Estimates for ideal, clean interfaces

With estimated r2SCAN+rVV10, we obtain for a tetragonal Cr5B3(001)/D022 NbGa3(001) junction a W_sep of 5.74 J/m^2.